Approximate values from a learned model (not calculations):

compound	symmetry	case	theory	remark	result
VPbKO4	#33	-	ML-r²SCAN+rVV10	-	hole effective mass m_p* 2.67 m₀
ZrOS	#129	-	ML-r²SCAN+rVV10	-	r2SCAN-BTE orientationally averaged lattice thermal conductivity at 300 K in the isotopically pure limit 18.0 W/m-K
CeSi3Cu2(10-10) surface	#191	-	ML-DFT-r2SCAN	-	E_ad of H using r²SCAN -0.57 eV
amorphous Ge0.52Te0.26Se0.22	-	-	ML-r²SCAN+rVV10	a learned potential made the glass	E 31.6 GPa
crystalline TaWC2 on amorphous HfO2 with 4.5 O/nm² between them	-	-	ML-DFT-r2SCAN	a learned potential made the glass	unrelaxed W_ad 2.96 J/m^2
K2PbS2O8	#166	N substituting for O	ML-r²SCAN with HSE06 band edges	further charges may be stable	acceptor level (0/1-) above E_v 2.07 eV
Ni12YbLa	#47	-	ML-DFT-r2SCAN	-	estimated E_gap 0.00 eV
La2O5C	#63	-	ML-DFT-r2SCAN	-	electron effective mass 1.65 m₀
Os6SbGe(10-10) surface	#187	-	ML-RPBE	-	E_ads(C) from RPBE 1.71 eV
Re(10-10) contact to phosphorene monolayer	-	-	ML-r²SCAN+rVV10	-	work per unit area to rigidly separate the interface 4.82 J/m^2
amorphous SiO2/HfO2 with an oxide layer of 75% Sm and 25% Zr	-	-	ML-DFT-r2SCAN	a learned potential made the glass; this method failed a lab check; the HfO2 is largely crystalline	V_t shift -0.396 V
Y2BaO4	#63	-	ML-DFT-r2SCAN	-	static ε_r 19.4